A fitted model's guesses for real and hypothetical materials (not calculations)

With ML-r2SCAN, we obtain for orthorhombic Ca2 In1 Se5 Sm1 (Cmc21) a high-frequency dielectric constant ε_∞ of 6.76.
With ML-r2SCAN, we obtain for hexagonal B1 Sc2 Si1 Te1(11-20) surface (P63/mmc) a workfunction of 3.89 eV.